Within ML-r²SCAN, non-crystalline nickel-boron-carbon (47 at.% Ni, 38 at.% B and 15 at.% C) (remark: a learned potential made the glass; the modulus is about 15% above a fully relaxed glass's) is found to have a Young's modulus of 177 GPa.
non-crystalline SiC:H (35 at.% Si, 52 at.% C and 13 at.% H, ρ = 2.495 g/cm³) was studied in ML-r2SCAN+rVV10 (remark: a learned potential made the glass), where its Young's modulus equals 230 GPa.